Approximate values from a learned model for known or invented materials (not first-principles results):

When Ca vacancy migration in orthorhombic dicalcium silicate [Pnma, No. 62] (ion charge: 2, path: the easiest) is calculated with ML-r2SCAN on a learned potential's paths, the diffusion barrier is 0.96 eV.

When a N substitutional on S (NS) in tetragonal Be2TeS [I-42d, No. 122] is calculated with ML-r2SCAN with HSE06 band edges (remark: further charges may be stable), the (0/1−) CTL above the VBM is 0.18 eV.

We ran ML-HSE06 with spin–orbit coupling on the ZnSTe (Te fraction 0.3125)/ZnSSe (Se fraction 0.4375) heterojunction (substrate: ZnS(110)) (remark: this method failed a lab check) and found that its Ev(first layer) - Ev(second layer) is 0.76 eV.

We ran ML-r²SCAN on the NiGa–6H-SiC(0001) interface and found that its interface energy E_int is 1.64 J m⁻².

When tetragonal Gd2MoO6 [I41/acd, No. 142] is calculated with ML-r2SCAN+U, the high-frequency dielectric constant is 4.30.

We ran ML-r²SCAN on monoclinic Ir8Ge7B [Pm, No. 6] and found that its resistivity ρ at 300 K is 43.6 μΩ cm.

When hexagonal TbAu2Al [P6/mmm, No. 191] is calculated with ML-r²SCAN, the K0 is 112 GPa.

We ran ML-r2SCAN+rVV10 on Ni(111) deposited on orthorhombic perovskite-structured YAlO3(001) (remark: this method failed a lab check) and found that its W_sep is 1.63 J m⁻².